Machine-learning estimates, not calculations

{"formula": "InGaZnO4", "sg": "P2/m", "case": "Ca on Zn's site next to interstitial H, an ordered alloy", "xc": "ML-predicted HSE06", "Eb (positive if bound) for neutral pair from neutral constituents [eV]": 0.18}
{"formula": "4H-SiC", "sg": "P63mc", "case": "N on C's site next to Sn on Si's site", "xc": "estimated HSE06", "Eb (positive if bound) for neutral pair from neutral constituents [eV]": 0.26}
{"formula": "theta-Al₂O₃", "case": "complex of a Zn-for-Al substitution and a Sr-for-Al substitution", "xc": "ML-predicted HSE06", "Eb (positive if bound) for (Sr_Al–Zn_Al)⁺¹ formed from Sr_Al⁺¹ + Zn_Al⁰ [eV]": 0.65}
{"formula": "zinc-blende ZnS", "case": "complex of interstitial Cu and a Ga-for-Zn substitution", "xc": "estimated HSE06", "Eb (positive if bound) for (Ga_Zn–Cuᵢ)⁰ formed from Ga_Zn⁺¹ + Cuᵢ⁻¹ [eV]": 0.95}
{"formula": "w-AlN", "case": "complex of interstitial Mn and a Ca-for-Al substitution", "xc": "estimated HSE06", "Eb (positive if bound) for (Ca_Al–Mnᵢ)⁺² formed from Ca_Al⁰ + Mnᵢ⁺² [eV]": 1.8}
{"formula": "monoclinic HfO₂", "sg": "#14", "case": "complex of interstitial Li and interstitial F", "xc": "ML-predicted HSE06", "Eb (positive if bound) for neutral pair from neutral constituents [eV]": 4.83}
{"formula": "cubic AlAs", "case": "complex of a Li-for-Al substitution and a Ca-for-Al substitution", "xc": "surrogate HSE06", "Eb (positive if bound) for (Ca_Al–Li_Al)⁰ formed from Ca_Al⁰ + Li_Al⁰ [eV]": 0.61}
{"formula": "zinc-blende GaP", "sg": "F-43m", "case": "Al on Ga's site next to Zr on Ga's site", "xc": "ML-predicted HSE06", "Eb (positive if bound) for (Al_Ga–Zr_Ga)⁰ formed from Al_Ga⁰ + Zr_Ga⁰ [eV]": 0.05}
{"formula": "diamond cubic Si", "case": "complex of a native Si interstitial and interstitial H", "xc": "ML-estimated HSE06", "Eb (positive if bound) for neutral pair from neutral constituents [eV]": 2.33}
{"formula": "alpha-GaN", "case": "complex of a vacancy on the N sublattice and an Y-for-Ga substitution", "xc": "surrogate HSE06", "Eb (positive if bound) for neutral pair from neutral constituents [eV]": 0.85}
{"formula": "ordered Hf₀.₅Zr₀.₅O₂", "sg": "#7", "case": "complex of a W-for-Zr substitution and a Sc-for-Hf substitution, ordered alloy structure", "xc": "ML-predicted HSE06", "Eb (positive if bound) for (Sc_Hf–W_Zr)⁻⁴ formed from Sc_Hf⁻¹ + W_Zr⁻³ [eV]": -0.27}
{"formula": "α-quartz SiO₂", "case": "complex of interstitial H and a Ca-for-Si substitution", "xc": "ML-HSE06", "Eb (positive if bound) for (Ca_Si–Hᵢ)⁻¹ formed from Ca_Si⁻² + Hᵢ⁺¹ [eV]": 3.71}
{"formula": "zinc-blende GaAs", "sg": "F-43m", "case": "Sc on Ga's site next to interstitial vanadium (V, which isn't a vacancy)", "xc": "ML-predicted HSE06", "Eb (positive if bound) for (Sc_Ga–vanadiumᵢ)⁺² formed from Sc_Ga⁰ + vanadiumᵢ⁺² [eV]": 0.21}
{"formula": "C", "sg": "#227", "case": "complex of a substitutional Zn dopant and a substitutional As dopant", "xc": "estimated HSE06", "Eb (positive if bound) for neutral pair from neutral constituents [eV]": 5.16}
{"formula": "cubic InP", "sg": "#216", "case": "complex of interstitial Cu and interstitial C", "xc": "ML-HSE06", "Eb (positive if bound) for (Cᵢ–Cuᵢ)⁺² formed from Cᵢ⁺¹ + Cuᵢ⁺¹ [eV]": 0.09}
{"formula": "rhombohedral perovskite LaAlO₃", "case": "complex of a S-for-O substitution and an In-for-Al substitution", "xc": "ML-HSE06", "Eb (positive if bound) for p-type limit, EF = Ev [eV]": 0.06}